1. Zr (0001) (P6$_{3}$/mmc)/InTe (100) (Fm-3m), fit 2: ML-r²SCAN+rVV10 (remark: this method failed a lab check) W$_{sep}$ 2.43 J/m^2
2. Fdd2 Ba3P4(010) on Fm-3m TaN(100): ML-r²SCAN+rVV10 (remark: this method failed a lab check) W$_{sep}$ 0.92 J/m^2
3. HfW$_{2}$ (111) (Fd-3m)/CuGaSe$_{2}$ (110) (I-42d): ML-r²SCAN+rVV10 (remark: this method failed a lab check) W$_{sep}$ 3.01 J/m^2
4. YH$_{2}$ (111) (Fm-3m)/TlI (010) (Cmcm): ML-r²SCAN+rVV10 (remark: this method failed a lab check) W$_{sep}$ 0.53 J/m^2
5. Ta$_{3}$S$_{2}$ (010) (Aem2)/PbTe (100) (Fm-3m): ML-r²SCAN+rVV10 (remark: this method failed a lab check) W$_{sep}$ 0.31 J/m^2
6. Ta$_{2}$Ni (110) (I4/mcm)/CuAlTe$_{2}$ (001) (I-42d): ML-r²SCAN+rVV10 (remark: this method failed a lab check) W$_{sep}$ 2.85 J/m^2
7. Pm-3m TmIn3(111) on R-3c Ga2O3(0001): ML-r²SCAN+rVV10 (remark: this method failed a lab check) W$_{sep}$ 1.66 J/m^2
8. Fm-3m Pt(110) on I-42d CuAlSe2(101): ML-r²SCAN+rVV10 (remark: this method failed a lab check) W$_{sep}$ 2.11 J/m^2
9. Ta$_{5}$B$_{6}$ (010) (Cmmm)/GdGaO$_{3}$ (001) (Pnma): ML-r²SCAN+rVV10 (remark: this method failed a lab check) W$_{sep}$ 2.69 J/m^2
10. P63/mmc Hf(0001) on Amm2 BaTiO3(100): ML-r²SCAN+rVV10 (remark: this method failed a lab check) W$_{sep}$ 3.08 J/m^2
11. Ag (100) (Fm-3m)/Sb$_{2}$AsS$_{2}$ (20-1) (C2/m): ML-r²SCAN+rVV10 (remark: this method failed a lab check) W$_{sep}$ 0.82 J/m^2
12. CsCuO (110) (Cmcm)/MgBr$_{2}$ (0001) (P-3m1): ML-r²SCAN+rVV10 (remark: this method failed a lab check) W$_{sep}$ 0.12 J/m^2
13. LaGaO$_{3}$ (110) (Pnma)/Mo$_{5}$Ge$_{3}$ (110) (I4/mcm): ML-r²SCAN+rVV10 (remark: this method failed a lab check) W$_{sep}$ 2.00 J/m^2
14. CuInS$_{2}$ (110) (I-42d)/GeTe (11-20) (R3m): ML-r²SCAN+rVV10 (remark: this method failed a lab check) W$_{sep}$ 0.59 J/m^2
15. R-3m Bi2GeTe4(0001) on I41/amd WB(112): ML-r²SCAN+rVV10 (remark: this method failed a lab check) W$_{sep}$ 0.90 J/m^2
16. Pnma GeS(100) on Fd-3m Ge(100): ML-r²SCAN+rVV10 (remark: this method failed a lab check) W$_{sep}$ 0.70 J/m^2